A fitted model's guesses for possibly hypothetical materials (not calculations)

When Fe5Ga3Si2 (Cmcm, no. 63) is calculated with ML-r2SCAN, quasi-harmonic to first order, the mean linear thermal expansion at 300 K by r2SCAN is 12.6 10⁻⁶/K. When the amorphous HfO2–crystalline WLu interface is calculated with ML-r2SCAN meta-GGA (remark: a learned potential made the glass; this method failed a lab check), the effective work function is 3.43 eV. When LiFeSe2 (P-42m) is calculated with ML-r2SCAN+rVV10, the bulk modulus is 32.5 GPa. We ran ML-r2SCAN+rVV10 with HSE06 band edges on the Fm-3m LiCl(100)/F-43m BeTe(110) heterointerface and found that its valence offset (film less substrate) is -3.33 eV.